{"formula": "ThMgSi₂", "sg": "P4mm", "xc": "ML-r2SCAN meta-GGA", "shear modulus G [GPa]": 54}
{"formula": "amorphous Zn52Mo23As16W9 oxide", "xc": "ML-r2SCAN meta-GGA", "remark": "a learned potential made the glass", "low-frequency dielectric constant": 11.8}
{"formula": "(112̄) Al₉Ga₁₅Ag₆Ir surface", "sg": "C2/m", "xc": "ML-r2SCAN meta-GGA", "surface energy γ [J m⁻²]": 0.76}
{"formula": "In₄Cu₇Ge₁₂Mo₄Ir₇", "sg": "P6/mmm", "xc": "ML-r2SCAN meta-GGA", "plasma frequency [eV]": 2.44}
{"formula": "SrF₂(110) (fluorite type) with a Cu(001) overlayer", "xc": "ML-r2SCAN+rVV10", "remark": "this method failed a lab check", "W_sep [J m⁻²]": 0.49}
{"formula": "F-43m GaP(110) on C2/c Y2MoO6(100), fit 2", "xc": "ML-r2SCAN+rVV10 with HSE06 band edges", "barrier height for holes going from GaP to Y₂MoO₆ [eV]": 1.99}
{"formula": "a-Co–Nb–Ta (61 at.% Co, 22 at.% Nb and 17 at.% Ta)", "xc": "ML-r2SCAN meta-GGA", "remark": "a learned potential made the glass; the modulus is about 15% above a fully relaxed glass's", "modulus of elasticity in tension [GPa]": 155}
{"formula": "film of Ba₂ZnSb₂(011) (Ibam) on Si(111) (Fd3̄m), coincidence cell 4", "xc": "ML-r2SCAN+rVV10", "remark": "this method failed a lab check", "W_sep [J m⁻²]": 1.59}
{"formula": "amorphous Si96La4 oxynitride with 15% N", "xc": "ML-r2SCAN meta-GGA", "remark": "a learned potential made the glass", "E_form [eV/atom]": -2.60}
{"formula": "NbS₂/GaTe monolayer junction", "xc": "ML-r2SCAN+rVV10 with HSE06 band edges", "remark": "this method failed a lab check", "ΦBn [eV]": 1.80}
{"formula": "InTeCl (indium telluride chloride)", "sg": "P2₁/c", "case": "(001) surface plane", "xc": "ML-r2SCAN+rVV10", "IP [eV]": 6.70}
{"formula": "TiAsS₂", "sg": "P3̄m1", "xc": "ML-r2SCAN meta-GGA", "estimated bandgap energy [eV]": 0.00}
{"formula": "amorphous Y0.6Ge0.4O1.7 on InP", "xc": "ML-r2SCAN with hybrid band edges", "remark": "a learned potential made the glass; this method failed a lab check", "conduction band offset (Y₀.₆Ge₀.₄O₁.₇ relative to InP) [eV]": 2.11}
{"formula": "Cs2NbBr6", "sg": "P4/mnc", "xc": "ML-r2SCAN+rVV10", "hole mass [m₀]": 7.0}
{"formula": "Cd3PI2", "sg": "P-3m1", "xc": "ML-DD-r2SCANH with spin-orbit coupling", "estimated bandgap energy [eV]": 1.54}
{"formula": "Lu₂WO₆(001) (P2/c) on top of SrSb₂O₆(101̄1) (P3̄1m)", "xc": "ML-r2SCAN+rVV10 with HSE06 band edges", "barrier height for holes going from Lu₂WO₆ to SrSb₂O₆ [eV]": 0.49}
{"formula": "diamond(100) with a CoAl overlayer", "xc": "ML-r2SCAN meta-GGA", "interfacial energy per unit area (γ_int) [J m⁻²]": 4.06}
{"formula": "(H3O)2C2O2N8", "sg": "C2/m", "xc": "ML-r2SCAN meta-GGA", "high-frequency dielectric constant ε∞ (r2SCAN)": 2.80}
{"formula": "(001) GeH₂S₄O₁₄ surface", "sg": "P2₁/c", "case": "from the bulk band edges", "xc": "ML-r2SCAN+rVV10", "IP [eV]": 8.95}
{"formula": "Sr₂Pt₄In₃Ge", "sg": "P4̄m2", "xc": "ML-r2SCAN meta-GGA", "plasma frequency [eV]": 4.24}
{"formula": "BaNiCo", "sg": "Immm", "xc": "ML-r2SCAN meta-GGA", "shear modulus G [GPa]": 16.2}
{"formula": "Rb3SiH7", "sg": "P4/mbm", "xc": "ML-r2SCAN meta-GGA", "average electron effective mass [m₀]": 0.64}
{"formula": "film of Sb₂Se₃(100) (Pnma) on BP(110) (F4̄3m)", "xc": "ML-r2SCAN+rVV10", "remark": "this method failed a lab check", "W_sep [J m⁻²]": 0.70}
{"formula": "Pd₃B(001) (Pnma)/SiGe(110) (F4̄3m) interface", "xc": "ML-r2SCAN+rVV10 with HSE06 band edges", "remark": "this method failed a lab check", "ΦBn [eV]": 0.82}
{"formula": "Sr₄La₂MnZn₇Cu₂", "sg": "C2/m", "xc": "ML-r2SCAN meta-GGA", "shear modulus G [GPa]": 15.6}
{"formula": "MgTi/a-Al₂O₃ gate stack", "xc": "ML-r2SCAN meta-GGA", "remark": "a learned potential made the glass", "rigid work of separation [J m⁻²]": 1.92}
{"formula": "monolayer GaS on Rh(100)", "xc": "ML-r2SCAN+rVV10 with HSE06 band edges", "remark": "this method failed a lab check", "ΦBn [eV]": 1.05}
{"formula": "amorphous SiO₂–HfO₂ dielectric stack incorporating a layer of Ga–Ti–O with cation fractions of 75% Ga and 25% Ti", "xc": "ML-r2SCAN meta-GGA", "remark": "a learned potential made the glass; this method failed a lab check; the HfO2 is largely crystalline", "shift in threshold voltage [V]": 0.108}
{"formula": "Ca₂Rh₂In", "sg": "C2/c", "xc": "ML-r2SCAN meta-GGA", "formation energy [eV/atom]": -0.56}
{"formula": "CuCrP2Se6", "sg": "P21/c", "xc": "ML-r2SCAN+rVV10", "hole mass [m₀]": 1.87}
{"formula": "Tl3SbS4", "sg": "Pnma", "case": "(011) surface, from the bulk band edges", "xc": "ML-HSE06 hybrid DFT", "IP [eV]": 5.41}
{"formula": "Ca₃Mn₉Sn₁₀Pd₂", "sg": "Cmmm", "xc": "ML-r2SCAN meta-GGA", "formation energy [eV/atom]": -0.33}